Surrogate-model predictions for real and hypothetical materials (not calculations)

With ML-r²SCAN, we obtain for CsAgHfF6 (P-31c) a hole effective mass along c of 30 m_e.